Sr3Co7Sb2 (P2/m) was studied in ML-DFT-r2SCAN, where its Drude plasma frequency equals 2.30 eV. Within ML-HSE06 with spin-orbit coupling where it matters, averaged at 300 K, over all directions, Ag$_2$SiS$_3$ (Cmc2$_1$) is found to have a ⟨m$_h$*⟩ (HSE06) of 1.22 m₀. Tc$_2$MgV$_2$ (Cm) was studied in ML-DFT-r2SCAN, where its electrical resistivity at 300 K equals 35.5 μΩ cm. The (01-12) surface of Ni2Au (P-3m1) was studied in ML-DFT-r2SCAN, where its surface energy σ equals 1.41 J m⁻².